compound & symmetry & system & theory & remark & result \\
\hline
orthorhombic Al₂AgSr & Cmcm & - & ML-r²SCAN & - & enthalpy of formation -0.3 eV atom⁻¹ \\
monoclinic CuSnP₂O₈ & P2₁/m & - & ML-r²SCAN & - & high-frequency dielectric constant 3.1 \\
trigonal Y₃ScTe₆ & P3̄m1 & - & ML-r2SCAN+rVV10 & - & estimated energy gap 0.9 eV \\
BiSc3(BSe3)4 & R3 & - & ML-r²SCAN & - & r2SCAN high-frequency relative permittivity 7.6 \\
tetragonal SrNb₄O₆ (001) deposited on orthorhombic CaSO₄ (001) & - & - & ML-r2SCAN+rVV10 with HSE06 band edges & this method failed a lab check & Schottky barrier to the conduction band 2.6 eV \\
RbNaBeCl4 & P21/m & - & ML-r2SCAN+rVV10 & - & hole effective mass 2.2 m0 \\
monoclinic Hf₂Sr₃Ba₆O₁₅ & Cm & - & ML-r²SCAN & - & shear elastic modulus 43 GPa \\
orthorhombic Li₂B₃O₄F₃ & P2₁2₁2₁ & (0 1 0)-oriented surface & ML-r2SCAN+rVV10 & - & ionization potential (IP) 8.0 eV \\
a-Si₀.₆₅Zr₀.₃₅O₁.₁₅N₀.₅₆₇ & - & - & ML-r²SCAN & a learned potential made the glass & εs 11 \\
TiSnGeO6 & P21/c & - & ML-r2SCAN+rVV10 & - & enthalpy of formation -2.4 eV atom⁻¹ \\
orthorhombic cadmium uranate & Imma & - & ML-HSE06 & - & high-frequency dielectric constant 4.4 \\
Sr2In3N2 & Immm & (001) surface & ML-r²SCAN & - & ΔE_CO* (r2SCAN) -0.8 eV \\